Estimates for ideal, clean interfaces

| compound | theory | remark | work of separation [J m-2] |
|---|---|---|---|
| Ca3SiO(110) [Pnma] on a Si(111) [Fd-3m] substrate | ML-r²SCAN+rVV10 | - | 2.08 |
| Cu(111) [Fm-3m] on a TbMg(110) [Pm-3m] substrate | ML-r²SCAN+rVV10 | - | 2.69 |
| PtSb(10-10) [P6_3/mmc] on a Ta3B2(111) [P4/mbm] substrate | ML-r²SCAN+rVV10 | - | 3.05 |
| YCuS2(100) [Pnma] on a Ge3N4(10-10) [P31c] substrate | ML-r²SCAN+rVV10 | - | 1.6 |
| PdSe2(001) [Pbca] on an InN(10-10) [P6_3mc] substrate | ML-r²SCAN+rVV10 | - | 0.77 |
| ZrW2(110) [Fd-3m] on a RuO2(101) [P4_2/mnm] substrate | ML-r²SCAN+rVV10 | - | 5.13 |
| NbN(10-10) [P-6m2] on an Al(110) [Fm-3m] substrate | ML-r²SCAN+rVV10 | - | 2.37 |
| Al(001)/corundum-structured In2O3(0001) | ML-r²SCAN+rVV10 | this method failed a lab check: a work of adhesion's change between two substrates | 2.4 |
| Ca3WO6(001) [P2_1/c] on a CrN(100) [Fm-3m] substrate | ML-r²SCAN+rVV10 | - | 2.03 |
| Pnma SrSnO3(010) on P-4m2 AlGaAs2(100) [zincblende (110)] | ML-r²SCAN+rVV10 | - | 1.95 |
| Nb(111) [Im-3m] on a Nb2B3(010) [Cmcm] substrate | ML-r²SCAN+rVV10 | - | 4.26 |
| R3m MoS2(0001) on I41/amd TiO2(112) | ML-r²SCAN+rVV10 | - | 0.28 |
| Cmc21 MoP2(010) on Im-3m Na(110) | ML-r²SCAN+rVV10 | - | 1.37 |
| Fm-3m Co2MnSi(110) on Fm-3m Co2MnAl(100) | ML-r²SCAN+rVV10 | - | 4.43 |
| PdCu3(111) [Pm-3m] on an In4Te3(010) [Pnnm] substrate | ML-r²SCAN+rVV10 | this method failed a lab check: work of separation | 0.86 |
| CaIn2P2(0001) [P6_3/mmc] on an AlP(111)A [F-43m] substrate | ML-r²SCAN+rVV10 | - | 1.32 |